Output of a DFT surrogate for possibly hypothetical materials (not simulated directly).

formula & space group & system & theory & result \\
\hline
Ti$_8$O$_2$SbN$_4$ & Pmm2, No. 25 & - & ML-r2SCAN & net spin moment 0.00 μB per atom \\
Ca$_2$GeSe$_4$ & Ama2, No. 40 & T = 300 K & ML-r2SCAN+rVV10 & mode-heat-capacity-weighted average anharmonic linewidth as a percentage of frequency 4.1 \\
Sc$_2$Y$_2$Pt$_4$B & I4/mmm, No. 139 & - & ML-r2SCAN & width of the photon-energy range with hyperbolic dispersion 0.00 eV \\
RbCoO$_2$ & R$\bar{3}$m, No. 166 & - & ML-HSE06 & net spin moment 0.00 μB per atom \\
SOBr$_2$ & Pca2$_1$, No. 29 & - & ML-r2SCAN & average LO phonon energy 25 meV \\
La$_5$Y$_{11}$O$_{24}$ & P1, No. 1 & - & ML-r2SCAN & binding energy of the electron polaron 152 meV \\
CaCu$_2$S$_2$ & Fddd, No. 70 & - & ML-r2SCAN & r2SCAN band gap without spin-orbit coupling 1.4 eV \\
ZnIn$_5$Ni$_{15}$Au$_3$ & Amm2, No. 38 & - & ML-r2SCAN & elastic modulus c$_{11}$ 247 GPa \\
TiNbAlB$_6$ & P$\bar{6}$m2, No. 187 & - & ML-r2SCAN & T$_{lum}$ (film thickness 10 nm) 20 % \\
Cs6K2TeSe3 & Aem2 & - & ML-r2SCAN+rVV10 & linear pressure coefficient of E$_g$ 143 meV/GPa \\
CsFe(SeO$_4$)$_2$ & P$\bar{3}$, No. 147 & T = 300 K & ML-r2SCAN+U & Wigner coherence term as a percentage of total κ$_L$ 19 \\
Pd$_3$S & Cmcm, No. 63 & - & ML-r2SCAN & vibrational Helmholtz energy A$_{vib}$ at 600 K -166 meV/atom \\